At the ML-r2SCAN+rVV10 level, cubic ZnS (110)/hexagonal InGaO3 (11-20) (remark: this method failed a lab check) shows a work of separation (WoS) of 0.98 J m-2.
At the ML-r2SCAN+rVV10 level, rhombohedral SnSb2Te4 (0001)/K2NiF4-type Ba2ZrS4 (001) (remark: this method failed a lab check) shows a work of separation (WoS) of 0.32 J m-2.
At the ML-r2SCAN+rVV10 level, monoclinic ScNbO4 (110)/cubic SrSe (100) (remark: this method failed a lab check) shows a work of separation (WoS) of 0.64 J m-2.
At the ML-r2SCAN+rVV10 level, orthorhombic Pd3S (001)/monoclinic Bi2In4S9 (100) (remark: this method failed a lab check) shows a work of separation (WoS) of 1.12 J m-2.
According to ML-r2SCAN+rVV10, P-3m1 Er2O2Se(0001) on Pnma YCrO3(001) (remark: this method failed a lab check) has a work of separation (WoS) of 1.88 J m-2.
At the ML-r2SCAN+rVV10 level, cubic PbS (110)/cubic C (100) (remark: this method failed a lab check) shows a work of separation (WoS) of 1.71 J m-2.
At the ML-r2SCAN+rVV10 level, tetragonal CuAl2 (211)/cubic SrO (100) (remark: this method failed a lab check) shows a work of separation (WoS) of 1.13 J m-2.
According to ML-r2SCAN+rVV10, P6/mmm ScB2(11-20) on C2/m As2Te3(201) (remark: this method failed a lab check) has a work of separation (WoS) of 1.87 J m-2.